ML-HSE06 gives Ra2RhO5 (space group Pnma) (remark: without LO-TO splitting) a highest optical phonon frequency at Γ of 726 cm-1.